A fitted model's guesses (not simulated directly)

Within ML-PBEsol, the CoMgLaGe2 (114) surface (space group I-4m2) is found to have a work function φ of 3.6 eV.
Pt2FeV (space group P4/mmm) was studied in ML-r²SCAN, where its Drude plasma energy ħΩ_p equals 4.2 eV.
a LiF(100)/CaWO4(001) junction was studied in ML-r2SCAN+rVV10 with HSE06 band edges, where its valence-band offset (film minus the substrate) equals -1.4 eV.
Within ML-r²SCAN, Ag5PdCa6 (space group Immm) is found to have a bulk modulus B of 43 GPa.
A Cl-for-O substitution in lutetium vanadate (space group I4_1/amd) was studied in ML-r2SCAN with HSE06 band edges (remark: further charges may be stable), where its (+1/0) charge transition level above the VBM equals 3.2 eV.
NaMn2FeO6 (space group P21/m) was studied in ML-HSE06 with spin-orbit coupling, where its estimated E_gap equals 2.8 eV.
Within ML-r²SCAN, Zr3O3N2 (space group Cc) is found to have a hole effective mass m_h* of 2.5 m_0.
amorphous Sn–Ta–O (23.6 at.% Sn, 8.3 at.% Ta and 68.1 at.% O) was studied in ML-r2SCAN+rVV10 (remark: a learned potential made the glass), where its volumetric mass density equals 6.9 g cm⁻³.
Within ML-r2SCAN+U, CoNaCsO3 (space group Cmcm) is found to have a hole effective mass m_h* of 6 m_0.
Within ML-r2SCAN+U, V2CsP5O16 (space group Pc) is found to have an ε_∞ of 2.8.
Within ML-r²SCAN, BiNi4Ca2P3 (space group P-4m2) is found to have a Drude plasma energy ħΩ_p of 4.0 eV.
Re7CoZrB4 (space group P2_1/c) was studied in ML-r²SCAN, where its E_f equals -0.3 eV/atom.